A fitted model's guesses for materials that may not exist (not simulated directly)

ML-r²SCAN+rVV10 run on amorphous Ti53Si31Zr16 oxide (remark: a learned potential made the glass) finished: formation energy = -3.2 eV/atom
ML-r²SCAN+rVV10 run on amorphous Ga24S66Te10 (remark: a learned potential made the glass) finished: formation energy = -0.3 eV/atom
ML-r²SCAN+rVV10 run on amorphous AlZrON (38.8 at.% Al, 5.8 at.% Zr, 26.6 at.% O and 28.8 at.% N) (remark: a learned potential made the glass) finished: formation energy = -2.2 eV/atom
ML-r²SCAN+rVV10 run on amorphous Ga-Se (43 at.% Se, balance Ga) (remark: a learned potential made the glass) finished: formation energy = -0.4 eV/atom
ML-r²SCAN+rVV10 run on amorphous Ni61Si39 oxide (remark: a learned potential made the glass) finished: formation energy = -2.3 eV/atom
ML-r²SCAN+rVV10 run on amorphous silicon hafnium tantalum aluminum oxide (Hf/(Si+Hf+Ta+Al) = 0.18, Ta/(Si+Hf+Ta+Al) = 0.13, Al/(Si+Hf+Ta+Al) = 0.1) (remark: a learned potential made the glass) finished: formation energy = -3.1 eV/atom
ML-r²SCAN+rVV10 run on amorphous Ga37In35Sn28 oxide (remark: a learned potential made the glass) finished: formation energy = -1.8 eV/atom
ML-r²SCAN+rVV10 run on amorphous Si78Cu22 oxynitride with 13% N (remark: a learned potential made the glass) finished: formation energy = -2.4 eV/atom
ML-r²SCAN+rVV10 run on amorphous ScTaON (21.4 at.% Sc, 15.5 at.% Ta, 47.3 at.% O and 15.8 at.% N) (remark: a learned potential made the glass) finished: formation energy = -3.0 eV/atom
ML-r²SCAN+rVV10 run on amorphous Si69Mg24Sc7 oxide (remark: a learned potential made the glass) finished: formation energy = -3.0 eV/atom
ML-r²SCAN+rVV10 run on amorphous aluminum barium oxide (Al0.87Ba0.13O1.435) (remark: a learned potential made the glass) finished: formation energy = -3.3 eV/atom
ML-r²SCAN+rVV10 run on amorphous In74Mg13Zn13 oxide (remark: a learned potential made the glass) finished: formation energy = -1.9 eV/atom